Estimated by a model fitted to DFT

ML-predicted HSE06 predicts that O on C's site next to S on Si's site in 4H-SiC (remark: shallow levels aren't counted) has a transition level above valence band (+2/+1) of 2.06 eV.